1. Co25V4 (I-43m): ML-r2SCAN d ln M/d ln V 0.97
2. K2SnBr6O18 (R-3): ML-r2SCAN shifted to the HSE06 gap predicted onset energy in excess of the band gap Eg 0.176 eV
3. Nb11VO24 (P1): ML-HSE06, on the structure from r2SCAN+U, of the electrons alone, at long wavelengths birefringence Δn 0.222
4. VNbS3 (C2/m): ML-r2SCAN+rVV10 bulk modulus 63 GPa